README: all listed values are machine-learned estimates of what the stated method would give and should not be cited as calculations or measurements. Some random noise has been added.

For the NbC/Si(001) heterointerface hosting Co at an interstitial site (remark: an idealized interface), the ML-r2SCAN segregation energy (negative when the best interface site is more stable than a site inside the semiconductor) is -3.4 eV.
If ML-HSE06 is used for the Bi_O substitutional defect next to the C_Sr substitutional defect in tetragonal SrTiO3, the resulting pair dissociation energy (energy needed to split the neutral pair into isolated neutral defects) is about 6.0 eV.
For a system consisting of the Gd3Si5/Si(110) interface with an interstitial O atom (remark: an idealized interface), the ML-r2SCAN segregation energy (energy change on moving the dopant from inside the semiconductor to its most stable interface site) is -1.78 eV.
This section concerns an overlayer of TiN(001) on Ta2C(01-11) (anti-CdI2 structure) with an amount of H equivalent to 0.12 ML at the buried interface (remark: this method has passed no lab check, and failed one on pairs that react), whose work of separation (relaxed separated slabs minus the joined interface, per unit area, with the impurity on its preferred side) in ML-r2SCAN+rVV10 is about 2.1 J/m2.
